Estimates from a network trained on simulations for real and hypothetical materials (not first-principles results).

When non-crystalline Zr$_{12.5}$Ta$_{11.8}$Al$_{8.5}$O$_{67.2}$ is calculated with ML-r2SCAN with HSE06's shift (remark: a learned potential made the glass; this method failed a lab check), the predicted optical band gap (Tauc) is 4.91 eV.
When non-crystalline W$_{16.3}$Al$_{5.5}$Zr$_{5.2}$La$_2$O$_{70.8}$ is calculated with ML-r2SCAN with HSE06's shift (remark: a learned potential made the glass; this method failed a lab check), the predicted optical band gap (Tauc) is 4.28 eV.
When amorphous Sb30S57Te13 is calculated with ML-r2SCAN with HSE06's shift (remark: a learned potential made the glass; this method failed a lab check), the predicted optical band gap (Tauc) is 1.29 eV.
We ran ML-r2SCAN with HSE06's shift on non-crystalline Si$_{22.7}$B$_{9.9}$Al$_{2.8}$O$_{64.5}$ (remark: a learned potential made the glass; this method failed a lab check) and found that its predicted optical band gap (Tauc) is 7.83 eV.
When non-crystalline AgSiAsSe (atomic ratio Ag:Si:As:Se = 5:13:20:62) is calculated with ML-r2SCAN with HSE06's shift (remark: a learned potential made the glass; this method failed a lab check), the predicted optical band gap (Tauc) is 1.65 eV.
When non-crystalline GaGeSbS (atomic ratio Ga:Ge:Sb:S = 20:25:13:42) is calculated with ML-r2SCAN with HSE06's shift (remark: a learned potential made the glass; this method failed a lab check), the predicted optical band gap (Tauc) is 0.83 eV.
When non-crystalline Ba$_{15.4}$Al$_{13}$Hf$_{12.2}$O$_{59.3}$ is calculated with ML-r2SCAN with HSE06's shift (remark: a learned potential made the glass; this method failed a lab check), the predicted optical band gap (Tauc) is 5.36 eV.
When non-crystalline In$_{21.9}$Mg$_{16.1}$W$_{3.3}$O$_{58.8}$ is calculated with ML-r2SCAN with HSE06's shift (remark: a learned potential made the glass; this method failed a lab check), the predicted optical band gap (Tauc) is 3.14 eV.
We ran ML-r2SCAN with HSE06's shift on amorphous Fe58Ti42 oxynitride with 58% N (remark: a learned potential made the glass; this method failed a lab check) and found that its predicted optical band gap (Tauc) is 2.86 eV.
When non-crystalline Y$_{37.6}$Zr$_2$O$_{60.4}$ is calculated with ML-r2SCAN with HSE06's shift (remark: a learned potential made the glass; this method failed a lab check), the predicted optical band gap (Tauc) is 5.19 eV.
When non-crystalline TiAsSe (atomic ratio Ti:As:Se = 20:7:73) is calculated with ML-r2SCAN with HSE06's shift (remark: a learned potential made the glass; this method failed a lab check), the predicted optical band gap (Tauc) is 1.46 eV.
When non-crystalline Al–Zr–Hf–O–N (15 at.% Al, 14.7 at.% Zr, 7.9 at.% Hf, 51.8 at.% O and 10.6 at.% N) is calculated with ML-r2SCAN with HSE06's shift (remark: a learned potential made the glass; this method failed a lab check), the predicted optical band gap (Tauc) is 4.06 eV.